Surrogate-model predictions

θ-alumina, migration of the Fe_Al–V_Al pair, q = -2 by ML-predicted DFT-HSE06 -> migration barrier 2.75 eV
diamond-cubic germanium, migration of the Co_Ge–V_Ge pair, q = +2 by ML-estimated DFT-HSE06 -> migration barrier 1.12 eV
CaF2 (Fm-3m), Ge migration by the interstitial mechanism, fluorite-type, charge 0 by surrogate DFT-r2SCAN -> migration barrier 0.73 eV
3C-silicon carbide, nitrogen hopping between interstitial positions, q = +3 by estimated DFT-r2SCAN -> migration barrier 2.4 eV
wurtzite aluminum nitride, carbon hopping between interstitial positions, q = +4 by ML-DFT-HSE06 -> migration barrier 1.92 eV
β-gallium oxide, vanadium hopping between interstitial positions, q = +5 by estimated DFT-HSE06 -> migration barrier 1.14 eV